Output of a DFT surrogate for known or invented materials (not calculations):

We ran ML-r²SCAN on PtRuTiCa<sub>5</sub>O<sub>12</sub> [C2/c] and found that its effective hole mass is 7 m0. We ran ML-r²SCAN on SrPdS<sub>2</sub>O<sub>6</sub> [P2<sub>1</sub>] and found that its effective hole mass is 6 m0. We ran an ML model of a calculation of effective masses (r2SCAN on HSE06's structure, without spin-orbit coupling) on TiTaO4 [C2/m] and found that its average effective mass of holes is 7 m0. When PtTiSF6 [C2221] is calculated with ML-r2SCAN+U, the effective hole mass is 5 m0. We ran ML-r2SCAN+rVV10 on KNd2AgS4 (potassium neodymium silver sulfide) [Cmcm] and found that its effective hole mass is 1.0 m0. We ran ML-r²SCAN on CsRh2F7 [C2/c] and found that its effective hole mass is 10 m0. We ran ML-r²SCAN on Na3Ca3La11Nb2O26 [P-1] and found that its effective hole mass is 7 m0. When LiN<sub>4</sub>H<sub>12</sub>Sc [P-1] is calculated with ML-r2SCAN+rVV10, the effective hole mass is 7 m0. We ran ML-r2SCAN+rVV10 on ThCaLi<sub>2</sub>Se<sub>3</sub>S [P-1] and found that its effective hole mass is 1.4 m0. We ran ML-r2SCAN+rVV10 on Sr<sub>2</sub>SbBr [R-3m] and found that its effective hole mass is 1.1 m0. When Na3PuBr6 (sodium plutonium bromide) [R3] is calculated with ML-r2SCAN+rVV10, the effective hole mass is 29 m0. We ran ML-r2SCAN+rVV10 on BaRbAsSe<sub>4</sub> [P-1] and found that its effective hole mass is 1.4 m0. When Ba6Mo3O12Cl2 [P1] is calculated with ML-r²SCAN, the effective hole mass is 11 m0. We ran ML-r²SCAN on NaZnAlN2 [P21/c] and found that its effective hole mass is 1.3 m0. We ran ML-r2SCAN+rVV10 on AlMgBaLiSiN<sub>4</sub> [P4<sub>2</sub>] and found that its effective hole mass is 1.6 m0. When ZrMg<sub>2</sub>F<sub>8</sub> [C2/m] is calculated with ML-r²SCAN, the effective hole mass is 7 m0.